Formula & Symmetry & Case & Method & Remark & Result \\
\hline
RbPtMg₂(001) surface & P4/nmm & - & ML-r²SCAN+rVV10 & - & work function 2.10 eV \\
RaMg₃MoN₄ & I4₁/a & - & ML-r2SCAN & - & hole mass 2.50 m_e \\
crystalline Mo3WC4 on amorphous Al2O3 & - & - & ML-r2SCAN & a learned potential made the glass; this method failed a lab check & effective work function 4.23 eV \\
SrHf0.25Ti0.75O3/LaScO3 on SrSnO3(001) & - & - & an ML model of a dielectric-dependent hybrid+SOC & this method failed a lab check & electron barrier from the first layer into the second 2.42 eV \\
VSe(101̄0) surface & P6₃/mmc & from the bulk band edges & ML-r2SCAN & - & ionization potential 5.18 eV \\
Cd₂SeS(0001) surface & P3m1 & - & ML-r2SCAN & - & ionization potential 6.01 eV \\
orthorhombic perovskite-structured LaScO₃ (100)–W (110) interface & - & - & ML-r²SCAN+rVV10 with HSE06 band edges & - & electron barrier 1.74 eV \\
Ca₃NdAl₃Cu₅ & Imm2 & - & ML-r2SCAN & - & plasma frequency 3.54 eV \\
junction between La₀.₅Y₀.₅Sc₀.₇₅Lu₀.₂₅O₃ and LaAl₀.₇₅Lu₀.₂₅O₃, pseudomorphic on PrScO₃(001) & - & - & an ML model of a dielectric-dependent hybrid+SOC & this method failed a lab check & hole barrier from the first layer into the second -0.05 eV \\
SrAlSi & P6̄m2 & - & ML-r2SCAN & - & mean linear thermal expansion at 300 K 14.0 ppm/K \\
K₃Si₂AgSb₄(130) surface & Ibam & from the bulk band edges & ML-r²SCAN+rVV10 & - & ionization potential 3.38 eV \\
TlCo2Bi2 & Cmmm & - & ML-r2SCAN & - & bulk modulus 36.7 GPa \\
Al₂Bi₂CSe₃S₂(100) surface & P4̄3m & from the bulk band edges & ML-r²SCAN+rVV10 & - & ionization potential 5.42 eV \\
C14H14Cl2P4O4 & P21/c & - & ML-r²SCAN+rVV10 & - & hole mass 6.8 m_e \\
Hg dissolved in Ta at 800 K & - & - & ML-r2SCAN & - & free energy of segregation to grain boundaries -0.48 eV \\
Ti8CoAl2 & Immm & - & ML-PBEsol & - & resistivity at 300 K 118 μΩ cm \\
ScSCl & Pmmn & - & ML-rev-vdW-DF2 & - & predicted band gap 1.87 eV \\
Ta dissolved in Ru at 750 K & - & - & ML-r2SCAN & - & free energy of segregation to grain boundaries -0.25 eV \\
Ti₅Ge₃/GaP (100) & - & - & ML-r2SCAN & - & interface energy 0.22 J/m² \\
SrLaMg3ZnSn4 & Amm2 & - & ML-r2SCAN & - & plasma frequency 3.27 eV \\
a-Zn–In–Sn–Ti–O (24.6 at.% Zn, 9.9 at.% In, 5.2 at.% Sn, 3.5 at.% Ti and 56.8 at.% O) & - & - & ML-r²SCAN+rVV10 & a learned potential made the glass & Young's modulus 105 GPa \\
Fe2PtCu & Pmmn & (001) surface & ML-PBEsol & - & surface energy 2.09 J/m² \\
junction between Ge and In₀.₂₅Al₀.₅Ga₀.₂₅P, pseudomorphic on MgS₀.₅Se₀.₅(110) & - & - & ML-HSE06+SOC & this method failed a lab check & hole barrier from the first layer into the second 1.27 eV \\
FeBC amorphous alloy (atomic ratio Fe:B:C = 76:15:9) & - & - & ML-r2SCAN & a learned potential made the glass & density 7.29 g/cm³ \\
amorphous Si26Se61Te13 & - & - & ML-r²SCAN+D3 & a learned potential made the glass & predicted gap without tail states 1.88 eV \\
Ca(001) on Nb2O5(100) (B-type pentoxide structure) & - & - & ML-r²SCAN+rVV10 & this method failed a lab check & work of separation 2.77 J/m² \\
In₃Pd₂Au₂ & C2/m & - & ML-r2SCAN & - & predicted band gap 0.00 eV \\
a-Al–Lu–Si–O (22.4 at.% Al, 9.7 at.% Lu, 6.6 at.% Si and 61.3 at.% O) & - & - & ML-r²SCAN with HSE06's shift & a learned potential made the glass; this method failed a lab check & predicted Tauc gap 5.84 eV \\
Na₈Mo₃W₉S₁₆ & Aea2 & praseodymium replacing sodium, in the growth that favours it most & ML-r²SCAN+rVV10 with HSE06 band edges & further charges may be stable & formation energy with Fermi level in mid gap 1.59 eV \\
SrTiSiO₅ & C2/c & lithium replacing strontium, in the growth that favours it most & ML-r²SCAN with HSE06 band edges & further charges may be stable & formation energy with Fermi level in mid gap 0.96 eV \\
Rb3Ca7Si2P3O20 & P21/m & Rb migration by the interstitial mechanism, charge: 2, path: the easiest & ML-HSE06 on a learned potential's paths & - & migration barrier 0.57 eV \\
RbTl₃Br₄ & Cmmm & - & ML-r²SCAN+rVV10 & - & hole mass 0.50 m_e \\